Approximate values from a learned model for known or invented materials (not first-principles results).

Task: estimate the ML-r²SCAN+rVV10 result for a cubic InRh₃(100) slab [Pm-3n].
Answer: surface energy 2.12 J/m²

Q: What does ML-r2SCAN meta-GGA give for the (101) surface of Mn8Ca [I4/mmm]?
A: The surface energy is 1.32 J/m².

Task: estimate the ML-r2SCAN meta-GGA result for the (131) surface of NiBe2 [Fddd].
Answer: surface energy 2.39 J/m²

Q: What does ML-r2SCAN meta-GGA give for a hexagonal Ce₅As₃C(11-21) slab [P6₃/mcm]?
A: The surface energy is 0.92 J/m².

Task: estimate the ML-r2SCAN meta-GGA result for the (001) surface of Ba2AcZr3AsO8 [Pmma].
Answer: surface energy 0.93 J/m²

Q: What does ML-r2SCAN meta-GGA give for a cubic GaB₂₆As₂₇(100) slab [F-43m]?
A: The surface energy is 1.64 J/m².

Task: estimate the ML-r2SCAN meta-GGA result for a cubic CrTl₂AgF₆(110) slab [Fm-3m].
Answer: surface energy 0.36 J/m²

Task: estimate the ML-r2SCAN meta-GGA result for an orthorhombic In₃Fe₂Mn(041) slab [Cmmm].
Answer: surface energy 1.03 J/m²

Q: What does ML-r2SCAN meta-GGA give for the (131) surface of Zr3Re2OsRh2B [Amm2]?
A: The surface energy is 2.70 J/m².

Task: estimate the ML-r2SCAN meta-GGA result for a monoclinic Sc₂La₅P₆(111) slab [C2/m].
Answer: surface energy 0.85 J/m²

Q: What does ML-r2SCAN meta-GGA give for a tetragonal Sc₄Pt₂Y(310) slab [P4₂/mnm]?
A: The surface energy is 1.36 J/m².

Task: estimate the ML-r²SCAN+rVV10 result for the (10-1) surface of TaGaSb3Mo6As3Se28 [P-1].
Answer: surface energy 0.23 J/m²

Task: estimate the ML-r2SCAN meta-GGA result for a cubic InCoCaSr(110) slab [F-43m].
Answer: surface energy 0.55 J/m²

Task: estimate the ML-r2SCAN meta-GGA result for the (10-14) surface of BaZr4(AsO4)6 [R-3].
Answer: surface energy 0.91 J/m²

Q: What does ML-r2SCAN meta-GGA give for the (110) surface of Hf3Pt [Pm-3n]?
A: The surface energy is 1.99 J/m².

Task: estimate the ML-r2SCAN meta-GGA result for a rhombohedral ScInO₃(01-15) slab [R3c].
Answer: surface energy 1.65 J/m²

Q: What does ML-r2SCAN meta-GGA give for an orthorhombic Ir₂CaGe₂(010) slab [Fddd]?
A: The surface energy is 1.25 J/m².

Task: estimate the ML-r²SCAN+rVV10 result for a rhombohedral YLuO₂(01-12) slab [R-3m].
Answer: surface energy 1.14 J/m²

Task: estimate the ML-r2SCAN meta-GGA result for a triclinic C₁₈H₁₈O₄(110) slab [P-1].
Answer: surface energy 0.06 J/m²

Q: What does ML-r2SCAN meta-GGA give for a cubic CdAg₂Pm(331) slab [Fm-3m]?
A: The surface energy is 1.04 J/m².

Task: estimate the ML-r2SCAN meta-GGA result for a cubic Rh₇Zr₆As₁₆(331) slab [Fm-3m].
Answer: surface energy 1.08 J/m²

Task: estimate the ML-r2SCAN meta-GGA result for a tetragonal IrFe₂(001) slab [I4mm].
Answer: surface energy 2.62 J/m²

Q: What does ML-r²SCAN+rVV10 give for a tetragonal MoLa₃As₅(100) slab [P4bm]?
A: The surface energy is 1.05 J/m².

Task: estimate the ML-r2SCAN meta-GGA result for a monoclinic Re₂Sn₅O₁₂(001) slab [C2/m].
Answer: surface energy 0.10 J/m²